Neural-network predictions for possibly hypothetical materials (not calculations).

1. Pb solute in Au at 550 K: ML-r2SCAN meta-GGA ΔG_seg (bulk → GB) -0.48 eV
2. O solute in Ti at 800 K: ML-r2SCAN meta-GGA ΔG_seg (bulk → GB) -0.07 eV
3. Mn solute in Co at 550 K: ML-r2SCAN meta-GGA ΔG_seg (bulk → GB) -0.25 eV
4. Te solute in Ni at 750 K: ML-r2SCAN meta-GGA ΔG_seg (bulk → GB) -0.92 eV
5. Sn solute in Al at 500 K: ML-r2SCAN meta-GGA ΔG_seg (bulk → GB) -0.67 eV
6. Be solute in Mo at 500 K: ML-r2SCAN meta-GGA ΔG_seg (bulk → GB) -1.36 eV
7. Sc in Ni at 800 K: ML-r2SCAN meta-GGA ΔG_seg (bulk → GB) -0.91 eV
8. Ti solute in Au at 900 K: ML-r2SCAN meta-GGA ΔG_seg (bulk → GB) -0.12 eV